Properties predicted by machine learning for known or invented materials.

formula & symmetry & case & theory & remark & result \\
\hline
PbS2 & #62 & - & ML-r2SCAN+rVV10 & - & shear modulus of elasticity 15 GPa \\
Mo solute in Rh at 600 K & - & - & ML-DFT-r2SCAN & - & GB segregation free energy -0.2 eV \\
IrGa on an O-terminated diamond(110) substrate & - & - & ML-r2SCAN with HSE06 band edges & this method failed a lab check & Schottky barrier to the conduction band 3.8 eV \\
Nb36CrSi23 & Pmm2 & (010) surface & ML-DFT-r2SCAN & - & meta-GGA (r2SCAN) adsorption energy for *O -2.3 eV \\
InGe & #123 & - & ML-r2SCAN+rVV10, from the Fermi surface & - & mean plasma frequency 9.7 eV \\
RhCuPtSn & #129 & - & ML-DFT-r2SCAN & - & plasma energy ħω_p 5.4 eV \\
Ag2CdGeSe3S & #8 & Cu interstitial (Cu_{i}) & an ML model of the study of a defect (r2SCAN+rVV10, against HSE06's band edges) & further charges may be stable & defect formation energy at mid-gap under the most favorable growth conditions 0.9 eV \\
kesterite Cu2ZnSiSe4 & - & H interstitial (H_{i}) & an ML model of the study of a defect (r2SCAN, against HSE06's band edges) & further charges may be stable & defect formation energy at mid-gap under the most favorable growth conditions 1.9 eV \\